Calculated results with some random noise added

Calculations on the Si_Al substitutional defect immediately neighbouring the Hf-on-Al substitution in theta-Al2O3 with approximate HSE06 yield a transition level above valence band (-1/-2) of 6.45 eV.
Calculations on Ge at a site normally held by Ga in the first coordination shell of the V_O defect in beta-Ga2O3 (space group C2/m) with approximate HSE06 (remark: Ge_Ga–v_O(+3) has rearranged away from the named sites) yield a +3/+1 level, VBM-referenced of 1.84 eV.